Estimated by a model fitted to DFT

compound & theory & work per unit area to separate the interface into two free surfaces [J/m²] \\
\hline
nickel monosilicide (011)/molybdenum diphosphide (010) junction & ML-estimated r2SCAN+rVV10 & 2.84 \\
Fm-3m Rh(100) on I41/amd YSi2(001) & ML-estimated r2SCAN+rVV10 & 4.94 \\
NbPd$_{3}$(101)/NdCd(111) junction & ML-estimated r2SCAN+rVV10 & 3.37 \\
PdCu$_{3}$(100)/magnesium(10-11) junction & ML-estimated r2SCAN+rVV10 & 2.82 \\